A fitted model's guesses (not calculations):

ML-r2SCAN+rVV10 predicts that a-Ta₀.₅₈Lu₀.₄₂O₂.₀₈ (remark: a learned potential made the glass) has a Young's modulus (Y) of 103 GPa.
ML-r2SCAN+rVV10 gives a-Sr₀.₅₃Al₀.₄₁Mg₀.₀₆O₁.₂₀₅ (remark: a learned potential made the glass) a Young's modulus (Y) of 73 GPa.
ML-r2SCAN+rVV10 predicts that a-C–H (84 at.% C and 16 at.% H, 2.063 g/cc) (remark: a learned potential made the glass) has a Young's modulus (Y) of 214 GPa.
ML-r2SCAN+rVV10 gives a-Zn₀.₆₅Sn₀.₁₈Si₀.₁₂Hf₀.₀₅O₁.₃₅ (remark: a learned potential made the glass) a Young's modulus (Y) of 103 GPa.
ML-r2SCAN+rVV10 gives a-Mg₀.₉₁Ga₀.₀₉OxNy (N/(N+O) = 0.35) (remark: a learned potential made the glass) a Young's modulus (Y) of 119 GPa.
ML-r2SCAN+rVV10 predicts that a-Ag₆Ge₁₃S₁₃Te₆₈ (remark: a learned potential made the glass) has a Young's modulus (Y) of 22.6 GPa.
ML-r2SCAN+rVV10 predicts that a-Zr₀.₅₃Mg₀.₃Y₀.₁₇O₁.₆₁₅ (remark: a learned potential made the glass) has a Young's modulus (Y) of 132 GPa.
ML-r2SCAN+rVV10 gives a-Hf₀.₅₄Nb₀.₂₅Ta₀.₂₁OxNy (N/(N+O) = 0.05) (remark: a learned potential made the glass) a Young's modulus (Y) of 121 GPa.
ML-r2SCAN+rVV10 gives amorphous Ti44Al27La21Ta8 oxide (remark: a learned potential made the glass) a Young's modulus (Y) of 112 GPa.
ML-r2SCAN+rVV10 gives a-Si₀.₅₄Sn₀.₂₅Zn₀.₂₁O₁.₇₉ (remark: a learned potential made the glass) a Young's modulus (Y) of 77 GPa.
ML-r2SCAN+rVV10 predicts that a-Ti₀.₇₃La₀.₁₅Si₀.₁₂O₁.₉₂₅ (remark: a learned potential made the glass) has a Young's modulus (Y) of 107 GPa.
ML-r2SCAN+rVV10 predicts that a-Si₀.₃₆Sn₀.₂₅Ta₀.₂₁W₀.₁₈O₂.₂₈₅ (remark: a learned potential made the glass) has a Young's modulus (Y) of 64 GPa.
ML-r2SCAN+rVV10 gives a-In₀.₆₃Zn₀.₂₉Ga₀.₀₈O₁.₃₅₅ (remark: a learned potential made the glass) a Young's modulus (Y) of 105 GPa.
ML-r2SCAN+rVV10 gives a-Si₀.₉₄Ca₀.₀₆OxNy (N/(N+O) = 0.58) (remark: a learned potential made the glass) a Young's modulus (Y) of 169 GPa.
ML-r2SCAN+rVV10 predicts that amorphous Al86Hf11Na3 oxide (remark: a learned potential made the glass) has a Young's modulus (Y) of 155 GPa.
ML-r2SCAN+rVV10 gives a-Sn₀.₆₂In₀.₂₃Ta₀.₁₅O₁.₉₆ (remark: a learned potential made the glass) a Young's modulus (Y) of 120 GPa.
ML-DFT (r2SCAN) predicts that Cu₁₆Ni₄₃Si₃₅W₆ metallic glass (remark: a learned potential made the glass; the modulus is about 15% above a fully relaxed glass's) has a Young's modulus (Y) of 141 GPa.
ML-r2SCAN+rVV10 predicts that amorphous Ge77Zr17Ti6 oxide (remark: a learned potential made the glass) has a Young's modulus (Y) of 56 GPa.
ML-r2SCAN+rVV10 gives a-Hf₀.₈₈Mg₀.₁₂OxNy (N/(N+O) = 0.06) (remark: a learned potential made the glass) a Young's modulus (Y) of 152 GPa.
ML-r2SCAN+rVV10 predicts that a-Sb₁₄Se₃₁Te₁₈Zn₃₇ (remark: a learned potential made the glass) has a Young's modulus (Y) of 33.5 GPa.
ML-r2SCAN+rVV10 predicts that amorphous Hf51Zr31Cr18 oxide (remark: a learned potential made the glass) has a Young's modulus (Y) of 127 GPa.
ML-r2SCAN+rVV10 predicts that amorphous Se60La22Zr18 oxide (remark: a learned potential made the glass) has a Young's modulus (Y) of 50.4 GPa.
ML-DFT (r2SCAN) predicts that B₃₂Ti₆₀Y₈ metallic glass (remark: a learned potential made the glass; the modulus is about 15% above a fully relaxed glass's) has a Young's modulus (Y) of 134 GPa.
ML-DFT (r2SCAN) predicts that Co₂₅Fe₆₈Sc₇ metallic glass (remark: a learned potential made the glass; the modulus is about 15% above a fully relaxed glass's) has a Young's modulus (Y) of 139 GPa.